Machine-learning estimates for real and hypothetical materials.

Li2MnF4 [No. 14] was studied in ML-r2SCAN shifted to the HSE06 gap, where its optical anisotropy Δn in the long-wavelength limit equals 0.0080.

Si8H12Cl2O4 [No. 124] was studied in ML-r2SCAN+rVV10 shifted to the HSE06 gap, where its optical anisotropy Δn in the long-wavelength limit equals 0.039.

K2Na2Gd2IClO12 [No. 148] was studied in ML-r2SCAN shifted to the HSE06 gap, where its optical anisotropy Δn in the long-wavelength limit equals 0.0072.

Within ML-r2SCAN+rVV10 shifted to the HSE06 gap, Cs2Li3Br5 [No. 12] is found to have an optical anisotropy Δn in the long-wavelength limit of 0.0100.

Ir(OH)2Cl [No. 185] was studied in ML-r2SCAN+rVV10 shifted to the HSE06 gap, where its optical anisotropy Δn in the long-wavelength limit equals 0.111.

Within ML-r2SCAN+U shifted to the HSE06 gap, Ti12CuRuO25 [No. 160] is found to have an optical anisotropy Δn in the long-wavelength limit of 0.152.

Ac3GaCSe2N4 [P-1] was studied in ML-r2SCAN shifted to the HSE06 gap, where its optical anisotropy Δn in the long-wavelength limit equals 0.163.

MoCaVO(PO4)2 [No. 14] was studied in ML-r2SCAN+U shifted to the HSE06 gap, where its optical anisotropy Δn in the long-wavelength limit equals 0.068.

Within ML-r2SCAN+rVV10 shifted to the HSE06 gap, C4In6N14Ni [No. 2] is found to have an optical anisotropy Δn in the long-wavelength limit of 0.47.

CaSn2Te3 [No. 164] was studied in ML-r2SCAN+rVV10 shifted to the HSE06 gap, where its optical anisotropy Δn in the long-wavelength limit equals 0.168.

Within ML-r2SCAN shifted to the HSE06 gap + spin-orbit coupling, C8H16N6O6S2 [No. 11] is found to have an optical anisotropy Δn in the long-wavelength limit of 0.252.

Within ML-r2SCAN shifted to the HSE06 gap, TlVNb2O8 [No. 65] is found to have an optical anisotropy Δn in the long-wavelength limit of 0.119.

Within ML-r2SCAN shifted to the HSE06 gap, BaGd2BeO5 [No. 14] is found to have an optical anisotropy Δn in the long-wavelength limit of 0.0270.

Li4PdTeO6 [No. 160] was studied in ML-r2SCAN shifted to the HSE06 gap, where its optical anisotropy Δn in the long-wavelength limit equals 0.124.

SrCa7Si4Br8O12 [No. 87] was studied in ML-r2SCAN shifted to the HSE06 gap, where its optical anisotropy Δn in the long-wavelength limit equals 0.0119.

Within ML-r2SCAN shifted to the HSE06 gap, AgMg2AlS4 [No. 121] is found to have an optical anisotropy Δn in the long-wavelength limit of 0.037.

C10H8TmN2O4Se [No. 113] was studied in ML-r2SCAN+rVV10 shifted to the HSE06 gap, where its optical anisotropy Δn in the long-wavelength limit equals 0.257.

Within ML-r2SCAN shifted to the HSE06 gap, NaLa3Si7Te10Se9 [P21/m] is found to have an optical anisotropy Δn in the long-wavelength limit of 0.121.

Within ML-r2SCAN+U+rVV10 shifted to the HSE06 gap, SrMg2Cd2SnPb2Br16 [P2/m] is found to have an optical anisotropy Δn in the long-wavelength limit of 0.033.

Within ML-r2SCAN shifted to the HSE06 gap, K2Zn(SO4)2 [P-1] is found to have an optical anisotropy Δn in the long-wavelength limit of 0.0138.

Within ML-r2SCAN+rVV10 shifted to the HSE06 gap, C13H14N6O3 [No. 2] is found to have an optical anisotropy Δn in the long-wavelength limit of 0.41.

Within ML-r2SCAN+U shifted to the HSE06 gap, FeO(SO4) [No. 15] is found to have an optical anisotropy Δn in the long-wavelength limit of 1.23.

Within ML-r2SCAN shifted to the HSE06 gap, PdAlTaO6 [No. 102] is found to have an optical anisotropy Δn in the long-wavelength limit of 0.145.

Within ML-r2SCAN shifted to the HSE06 gap + spin-orbit coupling, RbBiF4 [No. 15] is found to have an optical anisotropy Δn in the long-wavelength limit of 0.034.

Within ML-r2SCAN shifted to the HSE06 gap, Ac2H4Te [R-3m] is found to have an optical anisotropy Δn in the long-wavelength limit of 0.031.

Within ML-r2SCAN+rVV10 shifted to the HSE06 gap, RhOF4 [C2/c] is found to have an optical anisotropy Δn in the long-wavelength limit of 0.51.

RbCd2Cl5 [No. 63] was studied in ML-r2SCAN+rVV10 shifted to the HSE06 gap, where its optical anisotropy Δn in the long-wavelength limit equals 0.0201.

Within ML-r2SCAN+U shifted to the HSE06 gap, CrSb2O4 [I41/a] is found to have an optical anisotropy Δn in the long-wavelength limit of 0.078.

TlAg2CrBr6 [R3] was studied in ML-r2SCAN+rVV10 shifted to the HSE06 gap, where its optical anisotropy Δn in the long-wavelength limit equals 0.0259.

Within ML-r2SCAN+rVV10 shifted to the HSE06 gap, Si13H15BrF4N2 [No. 9] is found to have an optical anisotropy Δn in the long-wavelength limit of 0.108.

Cs3Co3MoPb3Br2Cl15 [No. 14] was studied in ML-r2SCAN+U+rVV10 shifted to the HSE06 gap, where its optical anisotropy Δn in the long-wavelength limit equals 0.031.

ScTaIr2BiSb [No. 82] was studied in ML-r2SCAN shifted to the HSE06 gap, where its optical anisotropy Δn in the long-wavelength limit equals 0.0059.